Throughout this document, values are a machine-learned model's estimates of what the named functional would produce, not calculations or measurements. Some random noise has been added.

Based on ML-r2SCAN, the dopant segregation energy (positive if the dopant prefers the semiconductor interior to every interface site) for a substitutional Mg atom sitting between the Pt (fcc) film and the Si(111) surface (remark: an idealized interface) is estimated at about -5.4 eV.
For interstitial Ru at the Ge(111) face beneath a layer of TiSi (remark: an idealized interface), ML-r2SCAN gives the interfacial segregation energy (energy at the preferred interface site, taking the semiconductor interior as zero) as -2.3 eV.
With the ML-r2SCAN functional, the interface segregation energy for the Te_Si substitutional defect at the interface that Si(111) forms with CoSi2 (remark: an idealized interface) works out to -1.3 eV.
Here the segregation energy (best interface site versus semiconductor bulk, negative values favour pile-up) for the amorphous Al2Hf2O7/Si(001) heterointerface hosting substitutional Zn on the Si site (remark: an idealized interface; a learned potential made the glass) is given by ML-r2SCAN as about -0.2 eV.
Turning to the Te-on-Si substitution at the Si(110) face beneath a layer of CaSi (remark: an idealized interface), the ML-r2SCAN solute segregation energy (energy with the dopant at its preferred interface site less that with it in the semiconductor) amounts to -1.8 eV.
Using ML-r2SCAN, we find that the interface segregation energy for Al substituting for Si at the Si(001) face beneath a layer of amorphous Zr0.9Al0.1O1.95 (remark: an idealized interface; a learned potential made the glass) is about -0.9 eV.
What does ML-r2SCAN give for the bulk-to-interface segregation energy of C at an interstitial site at the amorphous Ti0.8B0.2O1.63N0.18/SiGe(001) interface (remark: an idealized interface; a learned potential made the glass)? -1.10 eV.
In ML-r2SCAN, the interfacial segregation energy (energy at the preferred interface site, taking the semiconductor interior as zero) associated with an interstitial Ta atom at the interface that Si(110) forms with RhSi (remark: an idealized interface) is -2.6 eV.
The ML-r2SCAN prediction for the bulk-to-interface segregation energy of a single Sn atom replacing Ge at an interface site in the Ni2Ge (Co2Si type)/Ge(110) stack (remark: an idealized interface) is -0.17 eV.
Turning to Rh2Sn on Si(111) with one Ag atom in an interstitial position at the interface (remark: an idealized interface), the ML-r2SCAN solute segregation energy (energy with the dopant at its preferred interface site less that with it in the semiconductor) amounts to about -2.2 eV.
The ML-r2SCAN prediction for the solute segregation energy (energy with the dopant at its preferred interface site less that with it in the semiconductor) of the Mo_i defect at the buried interface of Pd-covered Si(111) (remark: an idealized interface) is -1.9 eV.
For the bulk-to-interface transfer energy (dopant energy at the best interface site minus that in the semiconductor) of one H atom in an interstitial position at the Pt/Si(111) interface (remark: an idealized interface), ML-r2SCAN yields -1.4 eV.
Method: ML-r2SCAN; property: interface segregation energy (lowest-energy interface site minus semiconductor bulk site); structure: P occupying one Ge site at the interface of Ge(001) with an overlayer of Ni3Ge (remark: an idealized interface); value: about -1.15 eV.
Entry for substitutional Se at the interface that Ge(001) forms with PtGe2 (remark: an idealized interface): ML-r2SCAN segregation energy (negative when the best interface site is more stable than a site inside the semiconductor) = -2.1 eV.
With ML-r2SCAN, the dopant segregation energy (positive if the dopant prefers the semiconductor interior to every interface site) for the B_i defect at the plane of contact between VSi2 and Ge(111) (remark: an idealized interface) is about -3.9 eV.
Checked the ML-r2SCAN segregation energy (final minus initial energy as the dopant leaves the semiconductor interior for the best interface site) for the N_i defect at the interface that Si(001) forms with MoN (remark: an idealized interface) and got about -1.6 eV.
